Output of a DFT surrogate for real and hypothetical materials (not first-principles results)

Ti15In3Co4Ir12Au2 (P4/mmm)
functional: ML-r2SCAN
orientation-averaged linear expansion coefficient α(300 K): 9 ×10⁻⁶ K⁻¹